Estimates for ideal, clean interfaces

Formula; Theory; Work of separation (WoS) [J/m²]
fcc Cu (100) on cubic Nb₃Sn (110); ML-estimated r2SCAN+rVV10; 3.9
marcasite-type NiSb₂ (010) on cubic TiN (100); ML-estimated r2SCAN+rVV10; 0.95
hexagonal Ru (101̄1) on cubic TbHg (110); ML-estimated r2SCAN+rVV10; 3.65
monoclinic TaON (100) on antifluorite K₂S (110); ML-estimated r2SCAN+rVV10; 0.61